Estimated by a model fitted to DFT

[estimated r2SCAN] SiC (F-43m), interstitially diffusing Fe with charge +1, 3C: diffusion barrier = 2.52 eV
[ML-estimated r2SCAN] zinc-blende ZnS, Ga_int [+3]: activation energy for migration = 1.36 eV